| Crystal | Space group | Case | Theory | Remark | Result |
|---|---|---|---|---|---|
| TiAl-terminated Ti₃AlC(001) (antiperovskite structure)/Pd(111) interface | - | - | ML-r2SCAN+rVV10 | this method failed a lab check | ideal work of separation 4.6 J m⁻² |
| amorphous As68Se32 | - | - | an ML model of a learned potential | - | density ρ 4.4 g/cm3 |
| film of SrGa₄(112) on Pb₂ZrTiO₆(100) [perovskite (110)] | - | - | ML-r2SCAN+rVV10 | this method failed a lab check | ideal work of separation 1.2 J m⁻² |
| rock-salt NbN(100)/Ba₄Sb₂O(001) | - | - | ML-r2SCAN+rVV10 with HSE06 band edges | this method failed a lab check | electron barrier height 0.0 eV |
| Al4SbAs3 | P-43m | Sb on Al's site | ML-r2SCAN+rVV10 with HSE06 band edges | further charges may be stable | donor level (+/0) above Ev 1.0 eV |
| CaSbF7 | Pa-3 | - | ML-DFT-r2SCAN | - | elastic shear modulus 21 GPa |
| MoFe₂P₁₂ | Pbcn | vacancy on the iron sublattice, defect formation energy minimized over growth conditions | ML-r2SCAN with HSE06 band edges | further charges may be stable | defect formation energy E^f for a mid-gap Fermi level 3.1 eV |
| Ba2SrAs2 | P21/c | As vacancy | ML-DD-RSH-CAM | further charges may be stable | acceptor level (0/−) above Ev 2.2 eV |
| Mg₅AgGe₃ | P6₃/mcm | (Ag_Ge + Ge_Ag) defect complex, charge: 0 | ML-DFT-r2SCAN | - | energy required to interchange two atoms on nearby lattice sites 0.2 eV |
| bilayer Ni₂GaS₃ | - | - | ML-r2SCAN+rVV10 | this method failed a lab check | W_sep 0.37 J m⁻² |
| crystalline Zr3OsN4 on amorphous ZrO2 | - | - | ML-DFT-r2SCAN | a learned potential made the glass | unrelaxed interfacial separation energy per unit area 2.6 J m⁻² |
| Ba₂RuF₈ | C2/m | - | ML-DFT-r2SCAN | - | predicted Eg 1.0 eV |
| amorphous SiO2/HfO2 with an oxide layer of 75% Te and 25% Zr | - | - | ML-DFT-r2SCAN | a learned potential made the glass; this method failed a lab check; the HfO2 is largely crystalline | Vth shift -0.72 V |
| Nb₁₂MoO₃₃ | C2 | neutral vacancy on the niobium sublattice, under niobium-rich conditions | ML-DFT-r2SCAN | - | formation energy 12.8 eV |
| MnBeSi(111) surface | Pnma | - | an ML model of the study of adsorption in HSE06+D4 (starting from r2SCAN's structures) | - | H₂O adsorption energy (HSE06+D4) -0.9 eV |
| Si₀.₅₅Na₀.₃₆Ti₀.₀₉O₁.₄₆ glass | - | - | ML-DFT-r2SCAN | a learned potential made the glass | static dielectric constant 6.3 |
| film of SrS(100) on HgCdTe₂(001) [zincblende (100)] | - | - | ML-r2SCAN+rVV10 | this method failed a lab check | ideal work of separation 0.4 J m⁻² |
| Y4NiIn | F-43m | - | ML-DFT-r2SCAN | - | predicted Eg 0.0 eV |
| Sb3Pt7 | Cmmm | (010) surface | ML-DFT-r2SCAN | - | work function 4.7 eV |
| NiGeSi₄ | P4/mmm | - | ML-DFT-r2SCAN | - | formation energy from the elements 0.0 eV per atom |
| Mo3Si on GaN(000-1) | - | - | ML-DFT-r2SCAN | - | interfacial energy γ 1.8 J m⁻² |
| film of CaGa₄O₇(100) on KH(110), fit 2 | - | - | ML-r2SCAN+rVV10 with HSE06 band edges | - | band offset VBM(CaGa₄O₇) − VBM(KH) -1.3 eV |
| Cu₄FeGe₂S₇ | C2 | - | ML-DFT-HSE06 | - | optical permittivity ε_opt 7.7 |
| HfZrMgSrOxNy glass (Hf:Zr:Mg:Sr = 60:25:12:3, O:N = 94:6) | - | - | ML-r2SCAN+rVV10 | a learned potential made the glass | per-atom formation energy -3.5 eV per atom |